Estimated by a model fitted to DFT

[surrogate r²SCAN+rVV10] Fm-3m Co2FeSi(110) on P-43m Cu3NbS4(110) (remark: this method failed a lab check: work of separation): work of separation W_sep = 1.45 J m⁻²